# Estimates from a network trained on simulations for materials that may not exist

At the ML-DFT (r2SCAN) level, SrHfPd<sub>10</sub> intermetallic (Pmmm) shows a reflectivity at 650 nm of 62.7 %. At the ML-DFT (r2SCAN) level, Au8In2Al (Pm) shows a figure of merit ρ<sub>0λ</sub> of 14.0 ×10⁻¹⁶ Ω m².